Estimates for ideal, clean interfaces

## P63/mmc Zr3Al3C5(0001) on I4/mmm NbPd3(112)
surrogate r2SCAN+rVV10 results
work of separation (WoS): 3.71 J/m^2

## I4/mmm TiAl3(112) on 4H SiC(11-20)
surrogate r2SCAN+rVV10 results
remark: this method failed a lab check: work of separation
work of separation (WoS): 2.98 J/m^2

## R-3m Sb(0001) on P4/mmm FePt(001)
surrogate r2SCAN+rVV10 results
work of separation (WoS): 2.29 J/m^2

## Pm(0001) [P63/mmc]/Rh(111) [Fm-3m] stack
surrogate r2SCAN+rVV10 results
work of separation (WoS): 4.35 J/m^2

## I4/mmm Pt2Si(101) on Fm-3m PbTe(111)
surrogate r2SCAN+rVV10 results
remark: this method failed a lab check: work of separation
work of separation (WoS): 1.08 J/m^2

## V3B4(001) [Immm]/Sr2Nb2O7(010) [Cmc21] stack
surrogate r2SCAN+rVV10 results
remark: this method failed a lab check: work of separation
work of separation (WoS): 2.12 J/m^2

## La(0001) [P63/mmc]/Nb2Se(100) [C2/m] stack
surrogate r2SCAN+rVV10 results
work of separation (WoS): 2.12 J/m^2

## Ga(010)/tetragonal zirconia-type HfO2(101) interface
surrogate r2SCAN+rVV10 results
remark: this method failed a lab check: a work of adhesion's change between two substrates
interfacial cleavage energy: 0.75 J/m^2